Rough figures, taken from calculations and perturbed at random

We ran approximate HSE on the C_N-Al_Ga complex in wurtzite GaN and found that its binding energy (positive if they attract) (between neutral defects) is 0.11 eV.
We ran approximate HSE on Ba on Hf's site next to Sn on Hf's site in monoclinic HfO2 [P21/c] (remark: the host may rearrange around Ba_Hf–Sn_Hf(+1); a lower state of Ba_Hf–Sn_Hf(+1) may be missing; the host may rearrange around Ba_Hf(+1); a lower state of Ba_Hf(+1) may be missing) and found that its binding energy (positive if they attract) (Ba_Hf(+1) + Sn_Hf(0) → Ba_Hf–Sn_Hf(+1)) is 0.47 eV.
When the Zr_Y-Hf_Y complex in cubic Y2O3 is calculated with approximate HSE, the binding energy (positive if they attract) (Fermi level at mid-gap) is -0.67 eV.
We ran approximate HSE on the Ni_i-P_Si complex in diamond cubic Si and found that its binding energy (positive if they attract) (between neutral defects) is -0.39 eV.